These calculated values have been blurred a little, so none is exact

| crystal | space group | system | theory | result |
|---|---|---|---|---|
| wurtzite GaN | P63mc | interstitial nitrogen beside sulfur substituting for nitrogen | approximate HSE06 | pair binding energy for a Fermi level at mid-gap -0.88 eV |
| wurtzite AlN | - | nearest-neighbour pair of substitutional Hf on the Al site and a single Ga atom replacing Al | approximate HSE06 | defect-pair binding energy for Ga_Al(0) + Hf_Al(+1) → Ga_Al–Hf_Al(+1) -0.22 eV |